Machine-learning estimates, not calculations

CdTe(111)A covered by BaMg2As2(0001) | ML-estimated r2SCAN+rVV10 | work of separation (WoS) 0.82 J/m²
Ir(100) covered by Fe2B(001) | ML-estimated r2SCAN+rVV10 | work of separation (WoS) 5.73 J/m²
Pmn21 WTe2(001) on Pnma NiSi(111) | ML-estimated r2SCAN+rVV10 | work of separation (WoS) 1.11 J/m²
P63/mmc ZrNi3(0001) on R-3c LaAlO3(10-11) | ML-estimated r2SCAN+rVV10 (remark: this method failed a lab check: work of separation) | work of separation (WoS) 1.72 J/m²